Estimates, from a fitted model

Each compound, then its ML-estimated band gap E_g [eV]
Zn0.5Cd0.5Al4As4Se | 2.3
YAsSe2O8 | 4.8
Ag2MgSe2 | 1.4
Sn2SbS1.45Se0.55I3 | 1.6
CeMgCuS3 (Pnma, no. 62) | 1.8
Ni0.4Hg0.6O | 1.8
Y2Si2Se7 | 2.1
Cd3Re2WO10 | 1.6
GeO0.63Se1.37 | 2.6
VBiSe1.3S0.7O8 | 2.4
K6Cd0.9Hg0.1Te4 | 2.4
PdSe0.94Bi0.06O3 | 2.4
Na2LiFeF6 | 3.9
K0.05LuTl0.95Te2 | 1.0
CsEr2Li3Se5 | 2.4
O0.8Se0.2Zn | 2.5